formula & space group & case & theory & remark & result \\
\hline
single-layer SnO/Ti₃C₂Cl₂ interface & - & - & ML-r²SCAN+rVV10 with HSE06 band edges & this method failed a lab check & E_c − E_F at the interface 2.50 eV \\
TmOBr & R-3m & (0001) surface, from the bulk band edges & ML-HSE06 & 4f levels left out & ionization potential 7.57 eV \\
S solute in hcp Co at 600 K & - & - & ML-r²SCAN & - & Gibbs energy of GB segregation -0.95 eV \\
Sr₃SnSe₄ & I4̄3m & - & ML-r²SCAN & - & modulus of rigidity 25.3 GPa \\
Ag4CuP2Se7·2H2O & P-4 & - & ML-r²SCAN+rVV10 & - & modulus of rigidity 9.4 GPa \\
ordered Mo₀.₅W₀.₅S₃ & P1̄ & - & ML-GW (G0W0@r²SCAN) & - & predicted E_g 1.32 eV \\
Ta₃Nb₃Si₂O₁₁ & R3 & - & ML-r²SCAN & - & modulus of rigidity 79 GPa \\
AlGaN₂(101̄0)/ErAu₂ interface & - & - & ML-r²SCAN & - & interfacial energy 0.68 J/m^2 \\